amorphous Te0.4S0.36Nb0.13Ge0.11 by ML-r2SCAN with HSE06's shift (remark: a learned potential made the glass; this method failed a lab check) => estimated optical band gap Eg from the Tauc plot 0.9 eV